- ordered MgTe₀.₂₅Se₀.₇₅ [P4/nmm]: ML-r2SCAN+rVV10 formation enthalpy -1.3 eV/atom
- Ca₂RhCuN (calcium rhodium copper nitride) [P4/mmm]: ML-DFT (r2SCAN) intraband plasma frequency 4.7 eV